crystal & space group & method & remark & result \\
\hline
Zn$_2$Ag$_2$S$_3$ & F222 & ML-r2SCAN+rVV10 & without LO-TO splitting & maximum zone-center phonon frequency (no LO-TO splitting) 342 cm⁻¹ \\
Ruddlesden-Popper Zn$_2$K$_3$F$_7$ & - & ML-DFT (r2SCAN) & - & shear modulus 27.6 GPa \\